{"compound": "cubic In2Ge2O7", "system": "F atom occupying an O lattice site", "method": "ML-r2SCAN with HSE06 band edges", "remark": "further charges may be stable", "acceptor level (0/1-) above E_v [eV]": 3.43}
{"compound": "amorphous AgAsS (atomic ratio Ag:As:S = 46:17:37)", "method": "ML-r2SCAN+rVV10", "remark": "a learned potential made the glass", "Young's modulus [GPa]": 37.4}